Machine-learning estimates, not calculations

{"formula": "4H-SiC", "case": "substitutional Fe on the C site next to substitutional F on the C site", "xc": "ML-HSE06 hybrid DFT", "binding energy of the complex for n-type limit, EF = Ec (positive means attraction) [eV]": 1.93}
{"formula": "HfZrO4", "sg": "Pc", "case": "Mn on Hf's site next to a vacancy of Zr, an ordered alloy", "xc": "ML-predicted HSE06 hybrid DFT", "binding energy of the complex for Mn_Hf⁻¹ + Vac_Zr⁻⁴ → (Mn_Hf–Vac_Zr)⁻⁵ (positive means attraction) [eV]": -0.26}
{"formula": "rutile GeO₂", "case": "substitutional Li on the Ge site next to substitutional As on the Ge site", "xc": "ML-predicted HSE06 hybrid DFT", "binding energy of the complex for p-type limit, EF = Ev (positive means attraction) [eV]": 0.16}
{"formula": "m-HfO₂", "case": "substitutional Sc on the Hf site next to substitutional B on the Hf site", "xc": "ML-estimated HSE06 hybrid DFT", "binding energy of the complex for neutral defects (positive means attraction) [eV]": 1.1}
{"formula": "wurtzite GaN", "sg": "P63mc", "case": "Ta on Ga's site next to interstitial Be", "xc": "estimated HSE06 hybrid DFT", "binding energy of the complex for Ta_Ga⁰ + Beᵢ⁺² → (Ta_Ga–Beᵢ)⁺² (positive means attraction) [eV]": 0.53}
{"formula": "rhombohedral LaAlO₃", "case": "Al vacancy defect next to substitutional Zn on the Al site", "xc": "ML-estimated HSE06 hybrid DFT", "binding energy of the complex for Zn_Al⁻¹ + Vac_Al⁻¹ → (Zn_Al–Vac_Al)⁻² (positive means attraction) [eV]": 0.09}
{"formula": "2H-MoS₂", "case": "S vacancy defect next to substitutional B on the Mo site", "xc": "ML-estimated HSE06 hybrid DFT", "binding energy of the complex for neutral defects (positive means attraction) [eV]": 1.46}
{"formula": "low quartz (SiO₂)", "case": "substitutional Zn on the Si site next to substitutional Ga on the Si site", "xc": "ML-estimated HSE06 hybrid DFT", "binding energy of the complex for Ga_Si⁻¹ + Zn_Si⁰ → (Ga_Si–Zn_Si)⁻¹ (positive means attraction) [eV]": 0.87}